Surrogate-model predictions

1. CuAu (101) deposited on olivine-structured BeAl2O4 (100): ML-r²SCAN+rVV10 (remark: this method failed a lab check: a work of adhesion's change between two substrates) work of separation 1.3 J/m²
2. Pb (110) (Fm-3m) deposited on Ti2N (110) (P4_2/mnm): ML-r²SCAN+rVV10 work of separation 2.6 J/m²
3. YCu5 (11-21) (P6/mmm) deposited on ScB2 (10-11) (P6/mmm): ML-r²SCAN+rVV10 work of separation 3 J/m²
4. Pm-3m LaB6(111) on Pm-3m NdB6(111): ML-r²SCAN+rVV10 work of separation 3 J/m²
5. Ni3Se2 (01-12) (R32) deposited on BaTiO3 (210) (P4mm): ML-r²SCAN+rVV10 (remark: this method failed a lab check: work of separation) work of separation 0.5 J/m²
6. Zr2InN (0001) (P6_3/mmc) deposited on YPd3 (111) (Pm-3m): ML-r²SCAN+rVV10 work of separation 3.7 J/m²
7. NbRh3 (100) (Pm-3m) deposited on Zr5Ge3 (10-10) (P6_3/mcm): ML-r²SCAN+rVV10 work of separation 4.7 J/m²
8. Pt2Si3 (0001) (P6_3/mmc) deposited on CaSO4 (001) (Cmcm): ML-r²SCAN+rVV10 (remark: this method failed a lab check: work of separation) work of separation 0.5 J/m²
9. Sc (0001) deposited on cubic perovskite-structured SrVO3 (110): ML-r²SCAN+rVV10 (remark: this method has passed no lab check, and failed one on pairs that react) work of separation 3.4 J/m²
10. Ba2ZrS4 (001) (I4/mmm) deposited on InNbO4 (110) (P2/c): ML-r²SCAN+rVV10 work of separation 1.1 J/m²
11. RuP2 (101) (Pnnm) deposited on SrHfO3 (010) (Pnma): ML-r²SCAN+rVV10 work of separation 1.6 J/m²
12. NdS2 (100) (P2_1/c) deposited on SnF4 (001) (I4/mmm): ML-r²SCAN+rVV10 work of separation 0.8 J/m²